Estimated by a model fitted to DFT

BN (space group F-43m), substitutional S on the N sublattice next to an extra, interstitial K atom by estimated HSE06 → equilibrium binding energy at the valence band's top -0.99 eV
diamond cubic elemental silicon (space group Fd-3m), vanadium in an interstitial position next to a Zn substitutional by ML-predicted HSE → association energy (positive means attraction) for (Zn_Si–vanadium_i)^{0} from Zn_Si^{-1} + vanadium_i^{+1} 1.96 eV
beta-Si3N4, B on Si's site next to S on N's site by ML-estimated HSE06 → binding energy of the complex formed via B_Si(-1) + S_N(+1) → B_Si–S_N(0) 1.85 eV
C (space group Fd-3m), interstitial H atom immediately neighbouring Sb on the C sublattice by surrogate HSE06 → binding energy, neutral complex from neutral partners 2.54 eV
romarchite (SnO), Mg on Sn's site next to interstitial F by estimated HSE06 → complex binding energy, Mg_Sn(0) + F_i(0) → Mg_Sn–F_i(0) 0.52 eV
α-Al2O3, potassium atom occupying an aluminum site beside substitutional carbon on the aluminum sublattice by surrogate HSE06 → energy lowering upon pairing, C_Al(+1) + K_Al(0) → C_Al–K_Al(+1) 1.93 eV
2H-MoS2 (space group P63/mmc), C_S-Si_Mo complex by ML-predicted HSE06 → binding energy of the neutral pair 0.81 eV
β-Ga2O3, one N atom in an interstitial position and one Cl atom in an interstitial position side by side by ML-HSE06 → complex binding energy, Cl_i(+1) + N_i(+2) → Cl_i–N_i(+3) -0.55 eV
quartz-type GeO2, K atom at an interstitial site beside La substituting for Ge by estimated HSE06 → binding energy of the 0 complex 1.19 eV
zinc-blende GaAs, 1NN complex of the Na_Ga substitutional defect with an extra Co atom between lattice sites by ML-HSE06 → binding energy (Fermi level at the conduction band's bottom) 0.91 eV
3C-SiC, nearest-neighbor pair of Mn at a Si site and substitutional Cl on the C sublattice by estimated HSE06 → binding energy (positive if they attract) (Cl_C(+2) + Mn_Si(-1) → Cl_C–Mn_Si(+1)) 2.05 eV
CuAu-I ordered InGaAs2 (space group P-4m2), nearest-neighbor pair of Y on the In site and substitutional C on the Ga sublattice, an ordered alloy by ML-estimated HSE06 → binding energy of the neutral pair 0.21 eV
HfO2 (space group Pca21), W_Hf substitution next to a V_Hf vacancy by ML-HSE06 → pair binding energy for a Fermi level at the host's own trapped hole's level 0.19 eV
wurtzite AlN, nearest-neighbor pair of a Re_Al substitution and substitutional hafnium on the aluminum sublattice by ML-estimated HSE06 → reaction energy gain for Hf_Al(+1) + Re_Al(-1) → Hf_Al–Re_Al(0) 1.12 eV
rutile TiO2 (space group P42/mnm), nearest-neighbor pair of a Mg_Ti substitution and potassium in place of one titanium atom by ML-predicted HSE06 → binding energy (positive if they attract) (between neutral defects) 0.96 eV
monoclinic ZrO2, nearest-neighbor pair of an extra, interstitial cobalt atom and barium in place of one zirconium atom by surrogate HSE06 → binding energy when E_F lies at the conduction band's bottom 0.15 eV
wurtzite GaN, nearest-neighbour configuration of F substituting for N and interstitial C by surrogate HSE06 → binding energy when E_F lies at the valence band's top -1.94 eV
wurtzite ZnO, interstitial Cr next to interstitial Cr by ML-predicted HSE06 → equilibrium binding energy at mid-gap -0.01 eV
ZB InP, Hf on In's site next to interstitial Be by estimated HSE06 → pair binding energy for a Fermi level at the conduction band's bottom 0.3 eV
alpha-quartz SiO2 (space group P3221), Ca on Si's site next to interstitial Li by ML-estimated HSE06 → binding energy (positive if they attract) (Fermi level at the valence band's top) 0 eV
zinc-blende SiGe, nearest-neighbour pair of Al substituting for Si and the Ge monovacancy, an ordered alloy by ML-estimated HSE06 → binding energy (positive if they attract) (Al_Si(-1) + v_Ge(-1) → Al_Si–v_Ge(-2)) 0.49 eV
HfZrO4 (space group Pc), Ga on Hf's site next to Te on O's site, an ordered alloy by ML-predicted HSE06 → complex binding energy, Ga_Hf(-1) + Te_O(0) → Ga_Hf–Te_O(-1) 1.29 eV
rock-salt MgO, interstitial Li in the first coordination shell of Ga on the O sublattice by ML-estimated HSE06 → binding energy of the neutral pair 3.62 eV
InGaZnO4 (space group P2/m), magnesium at a gallium site next to a fluorine atom at an interstitial site, an ordered alloy by ML-estimated HSE06 → Fermi-level-dependent binding energy at the valence band's top 0.92 eV
rutile SnO2 (space group P42/mnm), Fe on Sn's site next to Mg on Sn's site by surrogate HSE06 → binding energy (positive if they attract) (Fe_Sn(+1) + Mg_Sn(0) → Fe_Sn–Mg_Sn(+1)) 0.84 eV